Surrogate-model predictions

Task: estimate the ML-estimated r²SCAN+rVV10 result for P63/mmc Hf3Al3C5(0001) on Pnma YScO3(001) (remark: this method failed a lab check: work of separation).
Answer: interface separation energy 2.7 J/m^2

Task: estimate the ML-estimated r²SCAN+rVV10 result for Ge4As2Te7(0001) [R-3m] with an Au(111) [Fm-3m] overlayer (remark: this method failed a lab check: work of separation).
Answer: interface separation energy 0.8 J/m^2

Q: What does ML-estimated r²SCAN+rVV10 give for TlBiS2(10-14) [R-3m] with a PdAs2(110) [Pa-3] overlayer (remark: this method failed a lab check: work of separation)?
A: The interface separation energy is 0.8 J/m^2.

Q: What does ML-estimated r²SCAN+rVV10 give for NiTe2(0001) [P-3m1] with an YSi(010) [Cmcm] overlayer?
A: The interface separation energy is 1.6 J/m^2.

Task: estimate the ML-estimated r²SCAN+rVV10 result for Ag3PO4(100) [P-43n] with a Nb(110) [Im-3m] overlayer (remark: this method failed a lab check: work of separation).
Answer: interface separation energy 3.5 J/m^2

Task: estimate the ML-estimated r²SCAN+rVV10 result for Pnnm FeSe2(010) on P42/mmc PtS(110).
Answer: interface separation energy 1.3 J/m^2

Task: estimate the ML-estimated r²SCAN+rVV10 result for ZrMo2O8(20-1) [C2/c] with a Sb(0001) [R-3m] overlayer (remark: this method failed a lab check: work of separation).
Answer: interface separation energy 0.5 J/m^2

Q: What does ML-estimated r²SCAN+rVV10 give for P42/mnm MgF2(110) on F-43m HfPdSn(100)?
A: The interface separation energy is 0.8 J/m^2.

Task: estimate the ML-estimated r²SCAN+rVV10 result for CaMg2Sb2(0001) [P-3m1] with a BaMg2Bi2(0001) [P-3m1] overlayer.
Answer: interface separation energy 1.4 J/m^2

Q: What does ML-estimated r²SCAN+rVV10 give for KZnF3(100) [Pm-3m] with a Sr2Ta2O7(010) [Cmcm] overlayer?
A: The interface separation energy is 1 J/m^2.

Q: What does ML-estimated r²SCAN+rVV10 give for Fe4N(111) [Pm-3m] with a HoRh(111) [Pm-3m] overlayer?
A: The interface separation energy is 3.6 J/m^2.

Task: estimate the ML-estimated r²SCAN+rVV10 result for Rb2S(110) [Fm-3m] with a SrCl2(110) [Fm-3m] overlayer.
Answer: interface separation energy 0.5 J/m^2

Task: estimate the ML-estimated r²SCAN+rVV10 result for Y2C3(100) [I-43d] with a TiIr3(100) [Pm-3m] overlayer.
Answer: interface separation energy 3.3 J/m^2

Q: What does ML-estimated r²SCAN+rVV10 give for Fe(100) [Im-3m] with a VH2(110) [Fm-3m] overlayer?
A: The interface separation energy is 4.1 J/m^2.

Q: What does ML-estimated r²SCAN+rVV10 give for ZrCoBi(110) [F-43m] with an AuSn(0001) [P6_3/mmc] overlayer (remark: this method failed a lab check: work of separation)?
A: The interface separation energy is 2.2 J/m^2.

Task: estimate the ML-estimated r²SCAN+rVV10 result for TaB(010) [Cmcm] with a TaRu(101) [P4/mmm] overlayer.
Answer: interface separation energy 5.5 J/m^2